These calculated values have been blurred a little, so none is exact.

When Ga substituting for Si neighboring B substituting for Si in 4H-SiC is treated with approximate r²SCAN, the charge-state transition level (-/0) referenced to the VBM is -0.33 eV.
The approximate PBE0 result for the charge-state transition level (0/+) referenced to the VBM of an O-site vacancy neighboring Li substituting for Ga in monoclinic Ga2O3 is about 0.99 eV.
Modelling an O self-interstitial neighboring Si substituting for Hf in orthorhombic HfO2 (Pca21) with approximate r²SCAN, one finds that the charge-state transition level (2-/0) referenced to the VBM is about 1.15 eV.
For the charge-state transition level (2-/0) referenced to the VBM for an interstitial H atom neighboring F substituting for O in hafnon (HfSiO4) (remark: the host may rearrange around F_O–H_i(-2)), the approximate PBE0 value is 6.20 eV.
